Surrogate-model predictions.

formula; space group; method; electronic dielectric constant
C13H19NO3; P-1; ML-HSE06; 2.59
PtSrO3; Pm-3m; ML-r2SCAN; 10.4